(Zr,Nb)Ox-inserted amorphous SiO2/HfO2 (inserted cations: 75% Zr, 25% Nb)
functional: ML-r2SCAN meta-GGA
remark: a learned potential made the glass; this method failed a lab check; the HfO2 is largely crystalline
change in threshold voltage: -0.087 V

WOsMnSc2O8 in P-1, (01-1) surface plane
functional: ML-r²SCAN+U
ionization energy: 4.85 eV

Li2ThB3 in P-3m1, (10-12) surface plane
functional: ML-r2SCAN meta-GGA
vacuum work function: 2.86 eV

CoCu7Sc4 in P-3m1, (01-12) surface plane
functional: ML-r2SCAN meta-GGA
vacuum work function: 3.61 eV

KSmS2 in R-3m, at 300 K
functional: ML-r²SCAN+rVV10
isotopically pure κph: 4.8 W/(m·K)

Nb2TeS10 in P2_12_12
functional: ML-r²SCAN+D4
G-modulus: 9.1 GPa

TlRb3Cl4 in I4/mmm
functional: ML-r²SCAN+rVV10
mh: 0.75 m0

Co3Ir gate on a-HfSiO4
functional: ML-r2SCAN meta-GGA
remark: a learned potential made the glass; this method failed a lab check
effective workfunction Φ_eff: 4.63 eV

glassy Se64Te36
functional: ML-r²SCAN+rVV10
remark: a learned potential made the glass
density: 4.92 g/cm³

Hf4In2Si3GeN2 in P63/mmc, neutral Si vacancy, Si-rich
functional: ML-r2SCAN meta-GGA
formation energy E_f: 0.42 eV

HgSrS2 in Pnnm
functional: ML-r²SCAN+rVV10, quasi-harmonic to first order
mean linear thermal expansion coefficient at 300 K from r2SCAN: 16.3 ppm/K

Li on β-Ga2O3(100)
functional: ML-r2SCAN meta-GGA
interfacial energy per unit area (γ_int): -6.17 J/m2

SiGe(001) with a Ti3Rh5 overlayer
functional: ML-r²SCAN with HSE06 band edges
remark: this method failed a lab check
electron barrier height: 0.69 eV

amorphous Hf66Zr20W14 oxide
functional: ML-r²SCAN with HSE06's shift
remark: a learned potential made the glass; this method failed a lab check
predicted Tauc band gap: 4.25 eV

(Lu,Th)Ox-inserted amorphous SiO2/HfO2 (inserted cations: 50% Lu, 50% Th)
functional: ML-r2SCAN meta-GGA
remark: a learned potential made the glass; this method failed a lab check; the HfO2 is largely crystalline
change in threshold voltage: -0.285 V

glassy Hf0.64Y0.16Mg0.14Al0.06O1.75
functional: ML-r²SCAN+rVV10
remark: a learned potential made the glass
modulus of elasticity: 141 GPa

Sr3Fe2O8 in C2/m
functional: ML-r2SCAN meta-GGA
remark: without LO-TO splitting
highest optical phonon frequency at Γ: 764 cm⁻¹

V3CaO8 in C2/m
functional: ML-PBEsol+U
ε(0): 15.4

BaLa8NiSi6O26 in P3
functional: ML-r²SCAN+U
G-modulus: 53 GPa

glassy SiBOxNy (Si:B = 73:27, O:N = 10:90)
functional: ML-r²SCAN with HSE06's shift
remark: a learned potential made the glass; this method failed a lab check
predicted Tauc band gap: 4.42 eV

Cd6MgSrO16 in P-1
functional: ML-r²SCAN+U
predicted band gap: 2.08 eV

B2Te2S in Imm2, for T = 300 K
functional: ML-r²SCAN+rVV10
isotopically pure κph: 26.4 W/(m·K)

Co3Fe in P-6m2, (0001) surface
functional: an ML model of the study of adsorption in HSE06+D4 (starting from r²SCAN's structures)
E_ads of OH (HSE06+D4): -0.63 eV

NaI(100) on BaH2(001), coincidence cell 2
functional: ML-r²SCAN+rVV10 with HSE06 band edges
ΔEv (NaI relative to BaH2): -0.48 eV

amorphous As39Ge20Te41
functional: ML-r²SCAN+D3
remark: a learned potential made the glass
predicted electronic band gap ignoring tail states: 1.06 eV

SrCa3O6 in P4/nmm
functional: ML-r²SCAN+rVV10
electron effective mass m*: 0.89 m0

Sc6C3As in P21/m, neutral C vacancy, C-rich
functional: ML-r2SCAN meta-GGA
formation energy E_f: 1.95 eV

TiPb15O17 in Pmm2
functional: ML-r2SCAN meta-GGA
remark: without LO-TO splitting
highest optical phonon frequency at Γ: 692 cm⁻¹

RhTa2Se in P2_1/m, (012) surface plane
functional: an ML model of the study of adsorption in HSE06 (starting from r²SCAN's structures)
E_ads(S) from HSE06: -2.24 eV

FeNbSnSb in F-43m
functional: ML-HSE06 hybrid DFT
predicted band gap: 0.00 eV

AgBaP in P6_3/mmc, (10-13) surface plane
functional: ML-r2SCAN meta-GGA
surface energy σ: 0.72 J/m2

fcc Rh, dilute-limit Y incorporation
functional: ML-r2SCAN meta-GGA
ΔH_sol (elemental solute reference): -1.12 eV